Estimates for ideal, clean interfaces

With ML-estimated r2SCAN+rVV10, we obtain for C2/m TiO(201) on P6/mmm LaGa2(10-12) a work of separation W_sep of 2.4 J m⁻².

With ML-estimated r2SCAN+rVV10, we obtain for cubic Ba₃SnO(110) with a fcc Cu(110) overlayer a work of separation W_sep of 1.3 J m⁻².

Calculations on hexagonal CdS(112̄0) with a Chevrel-phase Mo₃Te₄(011̄2) overlayer with ML-estimated r2SCAN+rVV10 (remark: this method failed a lab check: work of separation) yield a work of separation W_sep of 0.3 J m⁻².

Calculations on I41/amd YSi2(001) on R-3m CuInO2(11-20) with ML-estimated r2SCAN+rVV10 (remark: this method failed a lab check: work of separation) yield a work of separation W_sep of 1.7 J m⁻².

Calculations on corundum-type Cr₂O₃(011̄2) with a tetragonal Ta₅Si₃(101) overlayer with ML-estimated r2SCAN+rVV10 (remark: this method failed a lab check: work of separation) yield a work of separation W_sep of 2.8 J m⁻².

With ML-estimated r2SCAN+rVV10, we obtain for cubic RbI(110) with a cubic YPt₃(111) overlayer (remark: this method failed a lab check: work of separation) a work of separation W_sep of 0.6 J m⁻².

With ML-estimated r2SCAN+rVV10, we obtain for P4/mmm PdHg(101) on Pm-3n Mo3Ga(110) a work of separation W_sep of 3.1 J m⁻².

With ML-estimated r2SCAN+rVV10, we obtain for tetragonal Ti₂N(111) with a CsCl-type PrMg(110) overlayer a work of separation W_sep of 2.4 J m⁻².

Calculations on Fm-3m NiSi2(111) on Cmmm Ta5B6(010) with ML-estimated r2SCAN+rVV10 yield a work of separation W_sep of 3.4 J m⁻².

Calculations on I4/mmm TiGa3(101) on R-3 SbI3(0001) with ML-estimated r2SCAN+rVV10 (remark: this method failed a lab check: work of separation) yield a work of separation W_sep of 0.8 J m⁻².

Calculations on P4/mcc TaTe4(110) on P4/mbm Hf3Si2(100) with ML-estimated r2SCAN+rVV10 yield a work of separation W_sep of 2.1 J m⁻².

Calculations on hexagonal MoP(101̄0) with a cubic LaS(100) overlayer with ML-estimated r2SCAN+rVV10 yield a work of separation W_sep of 2.4 J m⁻².

Calculations on Pd(111) on BaSO₄(100) with ML-estimated r2SCAN+rVV10 (remark: this method failed a lab check: a work of adhesion's change between two substrates) yield a work of separation W_sep of 0.6 J m⁻².

With ML-estimated r2SCAN+rVV10, we obtain for P6/mmm NbAu2(10-11) on Fm-3m CdO(100) (remark: this method failed a lab check: work of separation) a work of separation W_sep of 2 J m⁻².

Calculations on face-centered cubic Pb(100) with a full-Heusler Co₂FeAl(111) overlayer with ML-estimated r2SCAN+rVV10 yield a work of separation W_sep of 2.4 J m⁻².

Calculations on B2 SmRh(110) with an α-Ga(100) overlayer with ML-estimated r2SCAN+rVV10 yield a work of separation W_sep of 2.4 J m⁻².

With ML-estimated r2SCAN+rVV10, we obtain for P63/mmc RhTe(10-10) on Cmcm CaTi2O4(021) a work of separation W_sep of 2 J m⁻².

With ML-estimated r2SCAN+rVV10, we obtain for P63/m Nb3S4(11-20) on I4/mcm Zr2Ni(101) a work of separation W_sep of 2.2 J m⁻².

Calculations on Co(0001) on MgTiO3(0001) (ilmenite structure) with ML-estimated r2SCAN+rVV10 (remark: this method failed a lab check: a work of adhesion's change between two substrates) yield a work of separation W_sep of 0.7 J m⁻².

Calculations on cubic Si(110) with an orthorhombic ScGe₂(021) overlayer with ML-estimated r2SCAN+rVV10 (remark: this method failed a lab check: work of separation) yield a work of separation W_sep of 2.1 J m⁻².

With ML-estimated r2SCAN+rVV10, we obtain for cubic LaNi₂(110) with a body-centered cubic Mo(100) overlayer a work of separation W_sep of 3.7 J m⁻².

With ML-estimated r2SCAN+rVV10, we obtain for tetragonal TiAlN₂(001) [rock salt (100)] with an α-Th(111) overlayer a work of separation W_sep of 2.1 J m⁻².

Calculations on hexagonal Ru(101̄0) with a hexagonal Nb₅N₆(0001) overlayer with ML-estimated r2SCAN+rVV10 yield a work of separation W_sep of 2.9 J m⁻².

With ML-estimated r2SCAN+rVV10, we obtain for hexagonal Ti(101̄0) with a cubic MgAu(110) overlayer a work of separation W_sep of 2.8 J m⁻².